ML estimates for possibly hypothetical materials (not first-principles results).

When CaP2Bi (space group P4/mmm, No. 123) is calculated with ML-r2SCAN+rVV10, the σ_abs/V for a small spherical nanoparticle in water at λ = 700–1350 nm is 5.47 μm²/μm³.
We ran ML-DFT (r2SCAN) on Er2Ru3P5 (space group Ibam) and found that its σ_abs/V for a small spherical nanoparticle in water at λ = 700–1350 nm is 5.22 μm²/μm³.